Approximate values from a learned model for known or invented materials

With ML-r²SCAN+rVV10, we obtain for Mn5Fe2S8 (P2) (remark: without LO-TO splitting) a top zone-centre optical mode of 348 cm-1.
With ML-DD-RSH-CAM, we obtain for Te vacancy in Ag2CdSiTeSe3 (P1) (remark: further charges may be stable) an acceptor ionization energy (0/-) of 1.44 eV.
Calculations on a (101)-oriented O4Cd3Si surface (I4/mmm) with ML-DFT-r2SCAN yield an E_vac − EF of 4.06 eV.
Calculations on CaZr3O4F6 (Fm-3m) (at T = 300 K) with ML-DFT-r2SCAN yield a lattice thermal conductivity without isotope scattering of 3.7 W m-1 K-1.
With ML-DFT-r2SCAN, we obtain for a (101)-oriented CuHgZn2InS5 surface (P1) a surface energy γ of 0.45 J/m2.
Calculations on Zr4RhCd (P4/mmm) with ML-PBEsol+SOC yield an intrinsic resistivity at 300 K of 37.1 uOhm cm.
Calculations on La2PtGa3 (Pmm2) with ML-DFT-r2SCAN yield an E_form of -0.91 eV/atom.
Calculations on Li2InO2F (Pmmn) with ML-DFT-HSE06 yield a predicted band gap of 4.35 eV.
With ML-r²SCAN+rVV10 with HSE06 band edges, we obtain for Fm-3m NaI(100) on Pnnm CaBr2(100) a ΔEv (NaI relative to CaBr2) of 1.07 eV.
Calculations on non-crystalline hafnium lanthanum oxide (La/(Hf+La) = 0.07) with ML-DFT-r2SCAN (remark: a learned potential made the glass) yield a DC dielectric constant of 19.6.
Calculations on non-crystalline NbSiGeOx (Nb:Si:Ge = 53:37:10) with ML-DFT-r2SCAN (remark: a learned potential made the glass) yield a DC dielectric constant of 10.4.
With ML-DFT-r2SCAN, we obtain for Cd3Sr on amorphous HfO2 (remark: a learned potential made the glass; this method failed a lab check) an effective workfunction Φ_eff of 3.32 eV.